C12H12LaCl3As2 (P-1, No. 2) by ML-HSE => estimated minimum direct band gap 3.94 eV
sodium iron fluoride (Na3Fe4F12) (Im-3, No. 204) by ML-r²SCAN => spin polarization at EF -99 %
potassium copper sulfide (KCu4S4) (P-3m1, No. 164) by ML-r²SCAN => resistivity–mean free path product along the worst axis 457 ×10⁻¹⁶ Ω m²
scandium iron carbide (ScFe2C2) (C2/c, No. 15) by ML-r²SCAN => ρ × λ (best axis) 18.4 ×10⁻¹⁶ Ω m²
ordered CdTe0.2S0.8 (R3m, No. 160) by ML-r2SCAN+rVV10 => vib. free energy (600 K) -191 meV/atom
La2IrGa (P21/m) by ML-r²SCAN => root mean square (RMS) electron velocity on the Fermi surface 3.55 ×10⁵ m/s
CN6Si4Y2 (P21/c, No. 14) by ML-r²SCAN => maximum polar-mode LO frequency ωLO 1103 cm-1
Au2Ga3PdSc12Sr6 (Amm2, No. 38) by ML-r²SCAN => absorptive part ε2 of the interband dielectric function averaged from 800 to 2500 nm 32.9
Ca6NiIn5 intermetallic (Immm, No. 71) by ML-r²SCAN => total solar absorptance of an opaque surface 33.7 %
gallium molybdenum lanthanum oxide (GaMoLaO6) (P42nm, No. 102) by ML-r2SCAN shifted to the HSE06 gap => index of refraction for c-polarized light (589 nm) 2.42
Hg28Mg11S3Te36 (P21, No. 4), at 300 K by ML-r2SCAN+rVV10 => phonon thermal diffusivity Dph 0.280 mm²/s
platinum indium phosphide (Pt5InP) (P4/mmm, No. 123) by ML-r²SCAN => C66 131.0 GPa
ScMg3 intermetallic (Fm-3m, No. 225) by ML-r²SCAN => lateral contraction ratio ν 0.224
ordered In0.5Ga0.5F2 (R-3c, No. 167) by ML-r²SCAN => vib. free energy (50 K) 43.6 meV/atom
Fr2O4SiSr (P3121, No. 152) by ML-r²SCAN => maximum g33 over all directions 13 mV m/N
W3Ir2Sn3 intermetallic (P-62m, No. 189) by ML-r²SCAN => resistivity–mean free path product along the worst axis 24.1 ×10⁻¹⁶ Ω m²